* CaAuPt2Ga [No. 119]: ML-r2SCAN longitudinal sound speed 3.58 km/s
* rubidium cadmium bromide [No. 62]: ML-r²SCAN+rVV10 longitudinal sound speed 2.82 km/s
* Mn5Li(VO4)6 [No. 1]: ML-r²SCAN+U longitudinal sound speed 6.03 km/s
* EuTh4Mn2Cu4O19 [No. 1]: ML-r²SCAN+U longitudinal sound speed 5.65 km/s
* Ni2Ga5 [No. 127]: ML-r2SCAN longitudinal sound speed 5.11 km/s
* Y4PdZn2Al [R-3m]: ML-r2SCAN longitudinal sound speed 4.56 km/s
* Y10Sc20Ga9S9 [P63/mmc]: ML-r2SCAN longitudinal sound speed 5.90 km/s
* Sc3IrCu2Mg3 [No. 189]: ML-r2SCAN longitudinal sound speed 4.60 km/s